Output of a DFT surrogate (not first-principles results).

At the ML-HSE06 level, a substitutional Er impurity at the Cd site in cubic Cd3HgSe4 (P-43m) (remark: further charges may be stable; 4f levels left out) shows a (1+/0) CTL above the VBM of 1.06 eV.
At the ML-r²SCAN, quasi-harmonic to first order level, tetragonal SrNb2As2 (I4/mmm) shows an average linear CTE at room temperature (r2SCAN) of 10.0 10⁻⁶/K.